These calculated values have been blurred a little, so none is exact

Task: estimate the approximate HSE06 result for a tantalum-on-hafnium substitution paired with a lanthanum-on-hafnium substitution in monoclinic HfO<sub>2</sub> (remark: the host may rearrange around La_Hf–Ta_Hf(+2); the host may rearrange around La_Hf(+1)).
Answer: binding energy (positive if they attract) (La_Hf(+1) + Ta_Hf(+1) → La_Hf–Ta_Hf(+2)) 0.2 eV